Surrogate-model predictions

formula  theory  remark  W_sep [J m-2]
Al(110) covered by Ni2In3(01-11)  ML-estimated r²SCAN+rVV10  -  2.01
P6/mmm LaCu2(10-11) on P-421c Pd4S(100)  ML-estimated r²SCAN+rVV10  -  3.31
TaGe2(0001) covered by WB2(0001)  ML-estimated r²SCAN+rVV10  -  5.23
SrMg(100) covered by Y3Ge5(001)  ML-estimated r²SCAN+rVV10  -  1.9
TiTe2(0001) covered by TaO2(101)  ML-estimated r²SCAN+rVV10  -  0.67
R-3m HgIn(10-14) on P63/mmc Nb2GaC(0001)  ML-estimated r²SCAN+rVV10  -  2.88
CuGaSe2(101) covered by BaAg2(011)  ML-estimated r²SCAN+rVV10  this method failed a lab check: work of separation  1.24
Ba3SnO(110) covered by YMg(100)  ML-estimated r²SCAN+rVV10  -  0.86
Tl(0001) on MoN(0001) (δ-MoN structure)  ML-estimated r²SCAN+rVV10  this method has passed no lab check, and failed one on pairs that react  1.34
Pm-3m NbRh3(111) on I4/mmm In(110)  ML-estimated r²SCAN+rVV10  -  3.02
AgAlO2(10-10) covered by CuGaSe2(101)  ML-estimated r²SCAN+rVV10  -  0.71
Cmcm CrB(111) on Fm-3m Co(100)  ML-estimated r²SCAN+rVV10  -  4.83
TiO2(101) [I41/amd] covered by ZrNi3(10-10)  ML-estimated r²SCAN+rVV10  this method failed a lab check: work of separation  2.02
Ta3B2(100) covered by Ti2GaC(0001)  ML-estimated r²SCAN+rVV10  -  4.55
Nb3S4(11-20) covered by LaTe(100)  ML-estimated r²SCAN+rVV10  -  1.14
Pm-3m SrHg(100) on P21/m Nb2Se3(10-1)  ML-estimated r²SCAN+rVV10  -  1.55